Estimates for ideal, clean interfaces

{"formula": "Imma Zn2SnO4(100) [spinel (110)] on F-43m CdSe(110)", "xc": "ML-r2SCAN+rVV10", "work of separation [J/m²]": 1}
{"formula": "R-3m NaRhO2(10-14) on Pm-3m RbHgF3(110)", "xc": "ML-r2SCAN+rVV10", "work of separation [J/m²]": 1}
{"formula": "BaNiO3(10-10) [P6_3/mmc]/BaAgSb(0001) [P6_3/mmc] interface", "xc": "ML-r2SCAN+rVV10", "work of separation [J/m²]": 1.1}
{"formula": "Ir2Si(100) [Pnma]/GaAs(100) [F-43m] interface", "xc": "ML-r2SCAN+rVV10", "remark": "this method failed a lab check: work of separation", "work of separation [J/m²]": 2.9}
{"formula": "FeAl3Si2(001) [Pbcn]/TiSb2(110) [I4/mcm] interface", "xc": "ML-r2SCAN+rVV10", "work of separation [J/m²]": 2.2}
{"formula": "I4/mmm Sr2ZnN2(001) on F-43m AlAs(110)", "xc": "ML-r2SCAN+rVV10", "work of separation [J/m²]": 1.1}
{"formula": "Co2AlSi2(0001) [P-3m1]/Sr2NBr(0001) [R-3m] interface", "xc": "ML-r2SCAN+rVV10", "remark": "this method failed a lab check: work of separation", "work of separation [J/m²]": 0.3}
{"formula": "Pt(111) [Fm-3m]/Ba2ZnAs2(010) [Ibam] interface", "xc": "ML-r2SCAN+rVV10", "remark": "this method failed a lab check: work of separation", "work of separation [J/m²]": 1.9}